* Ni(111)/rock salt-type NaCl(110): ML-r²SCAN+rVV10 with HSE06 band edges electron injection barrier 2.52 eV
* Os(0001)/A-type sesquioxide-type La2O3(0001): ML-r²SCAN+rVV10 with HSE06 band edges electron injection barrier 2.53 eV
* Ru(0001)/TiO2-ended cubic perovskite-type BaTiO3(001): ML-r²SCAN+rVV10 with HSE06 band edges electron injection barrier 0.16 eV
* CuAu(101)/zircon-type YVO4(110): ML-r²SCAN+rVV10 with HSE06 band edges electron injection barrier 0.45 eV
* Ni(001)/cubic perovskite-type KMgF3(110): ML-r²SCAN+rVV10 with HSE06 band edges electron injection barrier 3.37 eV
* Ag(001) on SrO-ended SrTiO3(001) (cubic perovskite structure): ML-r²SCAN+rVV10 with HSE06 band edges electron injection barrier 1.35 eV
* Rh(111) on Hf-ended SrHfO3(101) (orthorhombic perovskite structure): ML-r²SCAN+rVV10 with HSE06 band edges electron injection barrier 3.08 eV
* V(110) on MgTiO3(0001) (ilmenite structure): ML-r²SCAN+rVV10 with HSE06 band edges electron injection barrier 0.44 eV
* Sn(100)/rhombohedral trifluoride-type AlF3(11−20): ML-r²SCAN+rVV10 with HSE06 band edges electron injection barrier 1.35 eV
* Zn(0001)/X1 oxyorthosilicate-type La2SiO5(−101): ML-r²SCAN+rVV10 with HSE06 band edges electron injection barrier 2.67 eV
* Ag(111)/GeO2(110) (rutile type): ML-r²SCAN+rVV10 with HSE06 band edges electron injection barrier 0.35 eV
* NiAl(110) on LiTaO3(11−20) (lithium niobate structure): ML-r²SCAN+rVV10 with HSE06 band edges electron injection barrier 1.14 eV
* Nb(110)/rutile-type SnO2(110): ML-r²SCAN+rVV10 with HSE06 band edges electron injection barrier -0.49 eV
* Os(0001)/spinel-type ZnAl2O4(001): ML-r²SCAN+rVV10 with HSE06 band edges electron injection barrier 2.87 eV
* Pd(111)/rutile-type SnO2(100): ML-r²SCAN+rVV10 with HSE06 band edges electron injection barrier 0.09 eV
* Pt(001)/matlockite-type LaOBr(001): ML-r²SCAN+rVV10 with HSE06 band edges electron injection barrier 2.08 eV
* Rh(001)/ZrO2(100) (polar orthorhombic hafnia type): ML-r²SCAN+rVV10 with HSE06 band edges electron injection barrier 1.98 eV
* Bi(0001) on MgF2(100) (rutile structure): ML-r²SCAN+rVV10 with HSE06 band edges electron injection barrier 2.29 eV
* Pb(111)/K2NiF4-type Sr2TiO4(001): ML-r²SCAN+rVV10 with HSE06 band edges electron injection barrier 0.93 eV
* Ta(110)/scheelite-type LiYF4(112): ML-r²SCAN+rVV10 with HSE06 band edges electron injection barrier 3.61 eV
* V(110)/matlockite-type LaOCl(001): ML-r²SCAN+rVV10 with HSE06 band edges electron injection barrier 1.32 eV
* Pt(001)/C(110) (diamond type): ML-r²SCAN+rVV10 with HSE06 band edges electron injection barrier 3.99 eV
* Ag(001) on Al-ended LiAlO2(101) (γ-LiAlO2 structure): ML-r²SCAN+rVV10 with HSE06 band edges electron injection barrier 3.25 eV
* Ti(0001)/paratellurite-type TeO2(101): ML-r²SCAN+rVV10 with HSE06 band edges electron injection barrier 1.63 eV
* Au(111) on NaF(001) (rock salt structure): ML-r²SCAN+rVV10 with HSE06 band edges electron injection barrier 5.02 eV
* Ir(001)/fluorite-type CaF2(111): ML-r²SCAN+rVV10 with HSE06 band edges electron injection barrier 4.60 eV
* Pt3Sn(111)/shcherbinaite-type V2O5(001): ML-r²SCAN+rVV10 with HSE06 band edges electron injection barrier 0.53 eV
* CuZn(110) on LaOCl(001) (matlockite structure): ML-r²SCAN+rVV10 with HSE06 band edges electron injection barrier 2.13 eV
* Nb(110)/rock salt-type MgO(110): ML-r²SCAN+rVV10 with HSE06 band edges electron injection barrier 2.41 eV
* In(101)/X1 oxyorthosilicate-type La2SiO5(100): ML-r²SCAN+rVV10 with HSE06 band edges electron injection barrier 2.25 eV
* Mo(110)/orthorhombic perovskite-type LaInO3(100): ML-r²SCAN+rVV10 with HSE06 band edges electron injection barrier 0.76 eV
* Ce(001)/Sr-ended orthorhombic perovskite-type SrHfO3(101): ML-r²SCAN+rVV10 with HSE06 band edges electron injection barrier 1.21 eV